Learned estimates of DFT results for known or invented materials (not first-principles results):

| formula | space group | case | method | remark | ionization energy [eV] |
|---|---|---|---|---|---|
| (101) CrSnP2S6 surface | #5 | - | ML-r2SCAN+rVV10 | - | 5.42 |
| NiTi(BO3)2 | R-3 | (01-12) surface | ML-r²SCAN | - | 7.73 |
| (010) Ga2InLaSr2O8 surface | #26 | - | ML-r²SCAN | - | 5.95 |
| (0001) InGe2S surface | #164 | - | ML-r²SCAN | - | 5.33 |
| (001) CdSr3O4 surface | #12 | - | ML-r²SCAN | - | 4.09 |
| YCuZn2Te4 | R3m | (0001) surface | ML-r2SCAN+rVV10 | - | 5.10 |
| (112) SMoO4 surface | #141 | - | ML-r2SCAN+U+rVV10 | - | 5.90 |
| (10-11) FeMg2BiO6 surface | #146 | - | ML-r²SCAN | - | 5.55 |
| (010) Bi6CdMg2Sr3Se15 surface | #9 | - | ML-r²SCAN | - | 5.43 |
| (010) double perovskite HfMgLa2O6 surface | - | - | ML-r²SCAN | - | 5.97 |
| (001) K2PtC4O4 surface | #140 | - | ML-r²SCAN | - | 4.37 |
| (100) CaSe surface | #225 | - | ML-r2SCAN+rVV10 | - | 4.99 |
| CaIn2Sn2Se2 | R-3m | (0001) surface | ML-r2SCAN+rVV10 | - | 4.42 |
| RbAsO3 | Pnma | (001) surface | ML-r2SCAN+rVV10 | - | 6.40 |
| (110) BiCaLiSeO6 surface | #33 | - | ML-r²SCAN | - | 5.99 |
| (100) ZrSnO4 surface | #109 | - | ML-r²SCAN | - | 7.68 |
| (10-11) CaGe2B6 surface | #160 | - | ML-r²SCAN | - | 4.46 |
| (01-15) TiGe23N32 surface | #166 | - | ML-r²SCAN | - | 5.55 |
| (10-17) ZnCN2 surface | #166 | - | ML-r²SCAN | - | 5.47 |
| (010) SnHfS4 surface | #36 | - | ML-r2SCAN+rVV10 | - | 6.13 |
| (11-1) InTlS2 surface | #15 | - | ML-r²SCAN | - | 5.38 |
| (310) ordered Sr0.4Ba0.6I2 surface | #12 | - | ML-r²SCAN | - | 6.33 |
| (001) HfCu2Sr2S5 surface | #12 | - | ML-r2SCAN+rVV10 | - | 5.03 |
| (010) ZnGeP2 surface | #33 | - | ML-r²SCAN | - | 5.47 |
| (010) MgTmCsSe3 surface | #63 | - | ML-r2SCAN+rVV10 | 4f levels left out | 3.27 |
| NaSrP | P21/c | (20-1) surface | ML-r²SCAN | - | 2.70 |
| (11-20) SnGa3KP4 surface | #156 | - | ML-r2SCAN+rVV10 | - | 4.32 |
| (01-12) CuKCs4Sb2 surface | #166 | - | ML-r2SCAN+rVV10 | - | 1.71 |
| (110) V2SnTi4O15 surface | #15 | - | ML-r²SCAN | - | 8.13 |
| (001) Co3SbS6 surface | #12 | - | ML-r2SCAN+rVV10 | - | 4.65 |
| (011) ZrCdCs2Te4 surface | #70 | - | ML-r2SCAN+rVV10 | - | 4.45 |
| (211) SnTiBa2O6 surface | #225 | - | ML-r²SCAN | - | 5.88 |